# Approximate values from a learned model for materials that may not exist (not calculations)

TlSnVCl6 (space group P-4m2, no. 115) | ML-r2SCAN+U+rVV10 shifted to the HSE06 gap | photon energy hν at the 10 per micron onset of direct absorption 2.7 eV
Y4Zr2Sc3SiB2O3 (space group P4/mmm, no. 123) | ML-r2SCAN+U | lattice vibrational free energy at 298 K 11 meV atom⁻¹
DyPuMnO (space group Pmmn, no. 59) | ML-r2SCAN meta-GGA | rms electron group velocity at EF 1.6 ×10⁵ m/s
La3BS6 (space group Cmc21, no. 36) | ML-r2SCAN meta-GGA | elastic stiffness constant C66 22 GPa
P213 CoSi(110) on Pnma LaGaO3(100), fit 2 | ML-r2SCAN+rVV10 with HSE06 band edges (remark: this method failed a lab check) | Schottky barrier height for holes 3.8 eV
MnNiO(VO4) (space group P-1, no. 2) | ML-r2SCAN+U | separation of the two highest valence bands in the VBM spin channel 0.12 eV
Mg3MoN4 (space group Pmn21, no. 31) | ML-r2SCAN meta-GGA | electron Fröhlich coupling constant 2.3
Y3Al6Ni2O (space group P1) | ML-r2SCAN meta-GGA | formation enthalpy with spin-orbit coupling -0.9 eV atom⁻¹
Y2Hf10Sc3Bi15P30 (space group C2/m, no. 12) | ML-r2SCAN meta-GGA | CIE L* 73
ScSeGe4 (space group Amm2, no. 38) | ML-r2SCAN meta-GGA | bandwidth of hyperbolic dispersion 0.11 eV
Ta2V6OsO18 (space group P1, no. 1) | ML-r2SCAN+U | separation of the two highest valence bands in the VBM spin channel 0.10 eV
Ti6IrAu2 (space group P-62m) | ML-r2SCAN meta-GGA | DOS at the Fermi level (SOC included) 0.8 per eV per atom